Surrogate-model predictions:

compound; symmetry; case; functional; energy cost of swapping two nearby atoms [eV]
Fe3Pd5; #123; Pd–Fe antisite pair, charge: 0; ML-r2SCAN; 0.2
Cu2SrSe3; #44; Cu–Sr antisite pair, charge: 0; ML-r2SCAN; 1.7